Estimates, from a fitted model

# ML-estimated band gap [eV]
Y0.3VBi0.7O4 | 2.60
La3InGe0.5S6.2Se0.8 | 2.45
Ge0.77Pb0.23S | 1.38
InP0.11Sb0.89 | 0.20
TcLa2Rb2I12 | 1.84
Cr4N2O15 (No. 1) | 2.13
Sn0.8Ge0.2H4 | 5.63
PdSnCdBa2S6 | 1.89
Bi2Se2.44Te0.56 | 0.28
AlAs0.5Sb0.5 | 1.69
BaSr2Sb2 (P-3m1) | 1.55
ScLaS3 | 2.20
Cu1.222Nd0.05Ga5.137Se7.591 (No. 111) | 1.69
BiCaSbSe4 | 0.73
AgZn2.6Be0.4InS5 | 2.64
SbIrSe | 1.05
ZnSi0.7Sn0.3As2 | 1.48
HoTiO3 | 1.30
Hf0.5Zr0.5I3 | 0.72
Cd1.45In1.034Yb0.066Sn0.45O4 | 2.99
CdSiN2 | 3.15
Te2Os0.5Ru0.5 | 0.30
Na3BiBr2O2 | 3.26
AlVW2O8 | 1.03
Cu1.9Ni0.1O (No. 224) | 2.35
Ga1.96In0.04Se3 | 2.23
Cd3PS4Cl | 2.79
PTe | 1.15
TlSmP2S6 | 2.55
PtNBr | 1.48
Cs0.8K0.2SnI3 | 1.33
LiInGe2Se6 | 2.25